Estimates for ideal, clean interfaces

When a film of PdSi (111) on In (001) is calculated with estimated r2SCAN+rVV10, the work of separation is 1.9 J/m².
When Pnma PdGe(101) on R-3m TlBiS2(0001) is calculated with estimated r2SCAN+rVV10 (remark: this method failed a lab check: work of separation), the work of separation is 0.6 J/m².
When a film of hexagonal MoS2 (0001) on hexagonal GaN (0001)B is calculated with estimated r2SCAN+rVV10, the work of separation is 0.5 J/m².
When Pm-3n Nb3Au(111) on P4/mmm MnPt(110) is calculated with estimated r2SCAN+rVV10, the work of separation is 3.7 J/m².